Estimated by a model fitted to DFT

Compound; Case; Theory; Binding energy when E_F lies at the conduction band's bottom [eV]
polar orthorhombic HfO2; complex of carbon at an oxygen site and a cadmium atom occupying a hafnium site; estimated HSE06; -0.63